Estimates from a network trained on simulations for materials that may not exist (not first-principles results)

When amorphous Ti23.9Si8.1La1.7O66.4 is calculated with an ML model of a learned potential, the density is 3.88 g/cm³.
When Sr2WN6 (Pmn2_1, No. 31) is calculated with ML-r2SCAN, quasi-harmonic to first order, the mean linear thermal expansion at 300 K by r2SCAN is 12.4 10⁻⁶/K.